VIr/InGaP2(001) contact; ML-DFT (r2SCAN); interfacial energy γ 0.72 J/m²
triclinic V2Cu3SiPt3O15 in No. 2; ML-r2SCAN+U and PBEsol+U; high-frequency dielectric constant 9.9
PdIn/α-Ga2O3(0001) contact; ML-r2SCAN with HSE06 band edges (remark: this method failed a lab check); Schottky barrier height for electrons 1.52 eV
rhombohedral Rb3Cs5Br8 in No. 166; ML-r2SCAN+rVV10; formation energy -2.02 eV/atom